# ML estimates for possibly hypothetical materials

| formula | space group | system | theory | remark | result |
|---|---|---|---|---|---|
| triclinic Zr5YO12 | P1, no. 1 | - | ML-r2SCAN | - | ΔH_f -3.62 eV/atom |
| V2Ga5 on AlGaSb2(110) | - | - | ML-r2SCAN with HSE06 band edges | this method failed a lab check | barrier height Φ_Bn 0.48 eV |
| orthorhombic MgNa2Br4 | Cmmm, no. 65 | Na vacancy, defect formation energy minimized over growth conditions | ML-r2SCAN with HSE06 band edges | further charges may be stable | defect formation energy with E_F halfway between the VBM and CBM 0.32 eV |
| non-crystalline Al22Ge11As67 (at.%) | - | - | an ML model of a learned potential | - | density ρ 4.28 g/cm^3 |
| Os(0001)/BaF2(111) interface | - | - | ML-r2SCAN+rVV10 with HSE06 band edges | - | barrier height Φ_Bn 3.66 eV |
| monoclinic TcAg2F8 | C2/m, no. 12 | - | ML-r2SCAN+rVV10 | - | ΔH_f -1.90 eV/atom |
| orthorhombic TaAgRb2Te4 (001) surface | Fddd, no. 70 | - | ML-r2SCAN | - | surface energy γ 0.08 J/m2 |
| trigonal ZnInLaAs2 | P3m1, no. 156 | - | ML-r2SCAN | - | electron effective mass 0.41 m₀ |
| triclinic MnCuLi2Cl6 | P1, no. 1 | - | ML-r2SCAN+U | - | ΔH_f -1.53 eV/atom |
| tetragonal Sn4Zn3CuBa2 | P-4m2, no. 115 | - | ML-r2SCAN | - | elastic shear modulus 26.8 GPa |
| YCuFe3 | P2/m | - | ML-r2SCAN | - | Drude plasma energy ħΩ_p 3.60 eV |
| non-crystalline ZnO–Ga2O3–ZrO2 (81.9 mol% ZnO, 6.4 mol% Ga2O3, 11.7 mol% ZrO2) | - | - | ML-r2SCAN+rVV10 | a learned potential made the glass | Young's modulus 96 GPa |
| triclinic Gd2Na2Si4TeO15 | P-1, no. 2 | - | ML-r2SCAN | without LO-TO splitting | ω_max(Γ) 1097 cm⁻¹ |
| monoclinic In2CrMn3Y3O15 | Cm, no. 8 | - | ML-r2SCAN+U | - | electron effective mass 2.32 m₀ |
| monoclinic CdZnBe2Se2S2 | P2_1, no. 4 | Cd–Be antisite pair, charge: 0 | ML-r2SCAN+rVV10 | - | formation energy of a close antisite pair 0.02 eV |
| Zn3TeO6 | C2 | interstitial O | an ML model of the study of a defect (r2SCAN, against HSE06's band edges) | further charges may be stable | defect formation energy (DFE) with E_F at the center of the band gap, under defect-favoring growth conditions 3.14 eV |
| Fm-3m TaN(100) covered by Fm-3m LiBr(100) | - | - | ML-r2SCAN+rVV10 | this method failed a lab check | ideal work of separation (W_sep) 0.59 J/m2 |
| LiMgInTe3 | Cm | Sb on Te's site | ML-DD-RSH-CAM | further charges may be stable | (0/1-) charge transition level above the VBM 1.09 eV |
| trigonal Li2PdO6H6 | P-3, no. 147 | - | ML-r2SCAN | without LO-TO splitting | ω_max(Γ) 3600 cm⁻¹ |
| amorphous SiO2/HfO2 with an oxide layer of 75% Na and 25% Sn | - | - | ML-r2SCAN | a learned potential made the glass; this method failed a lab check; the HfO2 is largely crystalline | shift in threshold voltage -1.262 V |
| LiIn2S3Br | Ima2 | - | ML-r2SCAN+rVV10 | - | hole eff. mass 1.27 m₀ |
| Mg2Zr4Cu2IrRh | Pmmm | neutral Rh vacancy, Rh-rich | ML-r2SCAN | - | defect formation energy 2.95 eV |
| hexagonal ScRbO2 | P6_3/mmc, no. 194 | - | ML-r2SCAN | - | static dielectric constant 15.6 |
| Sr9PbO6 | R3m | (0001) surface | ML-r2SCAN | - | surface energy γ 0.58 J/m2 |